Predictions of a model fitted to DFT for real and hypothetical materials (not simulated directly):

ML-r2SCAN+rVV10 run on amorphous Zr–Hf–Zn–O–N (17.1 at.% Zr, 12.2 at.% Hf, 8.7 at.% Zn, 51.5 at.% O and 10.5 at.% N) (remark: a learned potential made the glass) finished: formation energy E_f = -3.00 eV/atom
ML-r2SCAN+rVV10 run on amorphous Hf–Ti–La–Al–O (20.2 at.% Hf, 8.6 at.% Ti, 3.1 at.% La, 2.4 at.% Al and 65.8 at.% O) (remark: a learned potential made the glass) finished: formation energy E_f = -3.61 eV/atom
ML-r2SCAN+rVV10 run on amorphous WAsS (atomic ratio W:As:S = 34:39:27) (remark: a learned potential made the glass) finished: formation energy E_f = -0.19 eV/atom
ML-r2SCAN+rVV10 run on amorphous Zn–Si–Te–O (26.6 at.% Zn, 11 at.% Si, 4.6 at.% Te and 57.8 at.% O) (remark: a learned potential made the glass) finished: formation energy E_f = -2.03 eV/atom
ML-r2SCAN+rVV10 run on amorphous In–Sn–Al–Ga–O (14.1 at.% In, 9.9 at.% Sn, 9.9 at.% Al, 4.2 at.% Ga and 62 at.% O) (remark: a learned potential made the glass) finished: formation energy E_f = -2.15 eV/atom
ML-r2SCAN+rVV10 run on amorphous TaCNH (atomic ratio Ta:C:N:H = 20:33:12:35, ρ = 2.368 g/cm³) (remark: a learned potential made the glass) finished: formation energy E_f = -0.19 eV/atom
ML-r²SCAN run on amorphous YFeB (atomic ratio Y:Fe:B = 36:35:29) (remark: a learned potential made the glass) finished: formation energy E_f = -0.02 eV/atom
ML-r2SCAN+rVV10 run on amorphous C:H (59 at.% C and 41 at.% H, ρ = 2.461 g/cm³) (remark: a learned potential made the glass) finished: formation energy E_f = 0.27 eV/atom
ML-r2SCAN+rVV10 run on amorphous Zn89Ga7Al4 oxide (remark: a learned potential made the glass) finished: formation energy E_f = -1.65 eV/atom
ML-r2SCAN+rVV10 run on amorphous InSbSe (atomic ratio In:Sb:Se = 33:27:40) (remark: a learned potential made the glass) finished: formation energy E_f = -0.30 eV/atom
ML-r2SCAN+rVV10 run on amorphous Sn46Ga28Zn17Si9 oxide (remark: a learned potential made the glass) finished: formation energy E_f = -1.90 eV/atom
ML-r2SCAN+rVV10 run on amorphous Si3Se4S3 (remark: a learned potential made the glass) finished: formation energy E_f = -0.46 eV/atom
ML-r2SCAN+rVV10 run on amorphous AsSeS (atomic ratio As:Se:S = 55:8:37) (remark: a learned potential made the glass) finished: formation energy E_f = -0.01 eV/atom
ML-r2SCAN+rVV10 run on amorphous Mg–Zr–O–N (49.3 at.% Mg, 3.7 at.% Zr, 27.7 at.% O and 19.3 at.% N) (remark: a learned potential made the glass) finished: formation energy E_f = -1.90 eV/atom
ML-r2SCAN+rVV10 run on amorphous Zr–Ta–Ba–O (17.4 at.% Zr, 12 at.% Ta, 2.9 at.% Ba and 67.7 at.% O) (remark: a learned potential made the glass) finished: formation energy E_f = -3.41 eV/atom
ML-r2SCAN+rVV10 run on amorphous Ta–Al–O (17.8 at.% Ta, 15.1 at.% Al and 67.1 at.% O) (remark: a learned potential made the glass) finished: formation energy E_f = -3.09 eV/atom